Estimates for ideal, clean interfaces

surrogate r²SCAN+rVV10 predicts that cubic PdCu₃ (110)/orthorhombic KCuO₂ (110) (remark: this method failed a lab check: work of separation) has an interface separation energy of 1.3 J/m^2.